ML-r²SCAN, against HSE06's band edges predicts that substitutional vanadium on the Mo site in Sr₃MoO₆ (No. 148) has a depth of the deepest CTL from the closest band edge of 1.6 eV.
ML-r2SCAN predicts that NaCO(PO4) (C2/c) has a vibrational Helmholtz free energy at 200 K of 96 meV/atom.
ML-HSE06 + SOC gives GaAs/Al0.3125Ga0.6875As0.875P0.125 on GaAs(001) a predicted band gap of the second layer of 1.8 eV.
ML-r2SCAN gives Cs3Rb3As2O8 (P21) a valence-band density-of-states effective mass of 16 m0.
ML-r²SCAN + SOC predicts that Rb₂Nb₃Cl₉ (No. 12) has a VB spin splitting of 0.0 meV.
ML-r2SCAN gives Tb2Y5HfMg2 (P-3) a ρλ product along the least favorable axis of 49 ×10⁻¹⁶ Ω m².
ML-r²SCAN+rVV10 gives CaAl₂Sb₂ (No. 166) a C44 of 32 GPa.
ML-r2SCAN gives Sc₂VGaN (No. 123) an E of 216 GPa.